Machine-learning estimates for possibly hypothetical materials

compound, method, shortest interatomic distance across the interface [Å]
film of tetragonal Cr5B3(112) on orthorhombic V3B4(001), ML-r²SCAN+rVV10, 2.03